Predictions of a model fitted to DFT for materials that may not exist

ML-r2SCAN+U run on Li4ThCo2Br6O [#5] finished: mean electron effective mass = 15 electron masses